Rough figures, taken from calculations and perturbed at random

3C-SiC, N on C's site next to a vacancy of C
functional: approximate HSE06
binding energy at E_F = the conduction band's bottom: 0.89 eV

α-quartz SiO2, S_O-Zr_Si complex
functional: approximate HSE06
binding energy (positive if they attract) (S_O(0) + Zr_Si(-1) → S_O–Zr_Si(-1)): 1.06 eV

hafnon, HfSiO4, complex of N on the O site and Y on the Hf site
functional: approximate HSE06
defect-pair binding energy for N_O(0) + Y_Hf(-1) → N_O–Y_Hf(-1): -0.24 eV

polar orthorhombic HfO2, C substituting for O paired with Ta in place of one Hf atom
functional: approximate HSE06
complex binding energy, C_O(+2) + Ta_Hf(+1) → C_O–Ta_Hf(+3): 0.68 eV

monoclinic ZrO2 [P21/c], first-neighbour pair formed by the Nb_Zr substitutional defect and an extra O atom between lattice sites
functional: approximate HSE06
stabilization energy of the pair in Nb_Zr(+1) + O_i(+1) → Nb_Zr–O_i(+2): -0.12 eV

c-Si, Sb substituting for Si in the first coordination shell of Zn occupying one Si site
functional: approximate HSE06
binding energy (Fermi level at mid-gap): 0.93 eV

zinc-blende SiGe, C_Si-H_i complex, an ordered alloy
functional: approximate HSE06
remark: C_Si–H_i(-1) can rearrange into a lower defect; C_Si–H_i can rearrange into a lower defect; C_Si(0) can rearrange into a lower defect
pair binding energy at total charge -1: 1.21 eV

theta-Al2O3 [C2/m], complex of the Hf_Al substitutional defect and the Si-on-Al substitution at nearest-neighbour separation
functional: approximate HSE06
charge-conserving binding energy for Hf_Al(-1) + Si_Al(+1) → Hf_Al–Si_Al(0): 1.15 eV